# Neural-network predictions for possibly hypothetical materials

[ML-r²SCAN] CaTbSc₄SiGe₃(101̄2) surface [P31m]: vacuum work function = 3.43 eV
[ML-r²SCAN] Ho3Cd8 [R-3m], (0001) surface: vacuum work function = 3.83 eV